# Approximate values from a learned model

Q: What does ML-r²SCAN+rVV10 give for the tetragonal ZnBeS2 (102) surface (I-42d, #122) (from the bulk band edges)?
A: The ionization potential is 6.5 eV.

Q: What does ML-hybrid DFT (HSE06) give for the monoclinic PrGa3(NdO3)4 (100) surface (C2/c, #15) (from the bulk band edges) (remark: 4f levels left out)?
A: The ionization potential is 6.9 eV.

Q: What does ML-DFT (r2SCAN) give for the cubic Be7C2N2 (111) surface (Fd-3m, #227) (from the bulk band edges)?
A: The ionization potential is 3.7 eV.

Task: estimate the ML-DFT (r2SCAN) result for the orthorhombic Sr2SnO4 (011) surface (Pbam, #55) (from the bulk band edges).
Answer: ionization potential 4.7 eV

Q: What does ML-hybrid DFT (HSE06) give for the (010) surface of GdTaO4 (Cmmm) (from the bulk band edges)?
A: The ionization potential is 8.1 eV.

Task: estimate the ML-r²SCAN+U result for the orthorhombic InTiO4 (201) surface (Cmmm, #65) (from the bulk band edges).
Answer: ionization potential 6.9 eV

Q: What does ML-hybrid DFT (HSE06) give for the (11-1) surface of MnSe2O5 (C2/c) (from the bulk band edges)?
A: The ionization potential is 5.9 eV.

Task: estimate the ML-hybrid DFT (HSE06) result for the (230) surface of V2Mo2O11 (Pmn21) (from the bulk band edges).
Answer: ionization potential 9.2 eV